Formula; Symmetry; System; Theory; Remark; Transition level above valence band (+1/0) [eV]
Hg3ZnS4; P-43m; sulfur-on-mercury antisite; ML-r2SCAN+rVV10 with HSE06 band edges; further charges may be stable; 0.6
ScYO3; P6_3cm; zirconium atom occupying a scandium lattice site; ML-r2SCAN with HSE06 band edges; further charges may be stable; 4.1
LaIn2AlS6; C2/c; interstitial In; ML-r2SCAN+rVV10 with HSE06 band edges; further charges may be stable; 2.6
ZrBaS3; Pnma; potassium atom occupying a barium lattice site; ML-r2SCAN+rVV10 with HSE06 band edges; further charges may be stable; 0.3
Zn2CuBa2P3; P6_3/mmc; chromium atom occupying a zinc lattice site; ML-r2SCAN+rVV10 with HSE06 band edges; further charges may be stable; 0.1
Cu2HgGeSeS3; Cm; Mg on Cu's site; ML-r2SCAN with HSE06 band edges; further charges may be stable; 0.9
YLi2NaP2; P-3m1; sulfur atom occupying a phosphorus lattice site; ML-DD-RSH-CAM; further charges may be stable; 1.0
Sc3BO6; Cmc2_1; scandium self-interstitial; ML-HSE06 hybrid DFT; further charges may be stable; 5.2
SnZrS3; Pnma; niobium atom occupying a zirconium lattice site; ML-DD-RSH-CAM; further charges may be stable; 0.8
ZrGeO4; C2/m; oxygen vacancy; ML-DD-RSH-CAM; further charges may be stable; 4.3
CdCuAgGeSe4; I-4; promethium atom occupying a cadmium lattice site; ML-HSE06 hybrid DFT; "further charges may be stable; 4f levels left out"; 0.8
Ti2LaKO6; C2/c; chlorine atom occupying an oxygen lattice site; ML-HSE06 hybrid DFT; further charges may be stable; 4.1
Be2C; Fm-3m; beryllium self-interstitial; ML-r2SCAN with HSE06 band edges; further charges may be stable; 1.9
Ga3Cu3Te4Se2; C2; silicon atom occupying a gallium lattice site; ML-DD-RSH-CAM; further charges may be stable; 1.5
Ca9Sr3Se8S4; Immm; interstitial hydrogen; ML-HSE06 hybrid DFT; further charges may be stable; 1.8
GaLaSe2; P2_1/m; selenium-on-gallium antisite; ML-r2SCAN+rVV10 with HSE06 band edges; further charges may be stable; 0.4